Surrogate-model predictions

Crystal, Case, Functional, Result
germanium, As on Ge's site next to interstitial Fe, ML-HSE06, binding energy with pair and constituents neutral 0.04 eV
β-Si3N4, first-neighbour pair formed by substitutional C on the N site and the Mg_Si substitutional defect, ML-estimated HSE06, defect-pair binding energy for C_N(0) + Mg_Si(-1) → C_N–Mg_Si(-1) 0.97 eV